# Machine-learning estimates for known or invented materials (not calculations)

tetragonal BiOBr(001) grown on tetragonal PbTiO3(100)
functional: ML-r2SCAN+rVV10
remark: this method failed a lab check
work of separation: 0.40 J/m²

orthorhombic Rb2PtS2(011) grown on orthorhombic Ge2ON2(100), fit 2
functional: ML-r2SCAN+rVV10
remark: this method failed a lab check
work of separation: 1.13 J/m²